## triclinic Ca1 P1 S4 Tl1 (#2)
ML-r2SCAN+rVV10 results
modulus of rigidity (G): 10.8 GPa